Approximate values from a learned model for possibly hypothetical materials (not first-principles results).

[ML-r2SCAN+rVV10] Ti(S2)(P2S6) [Cmce]: shear modulus = 9 GPa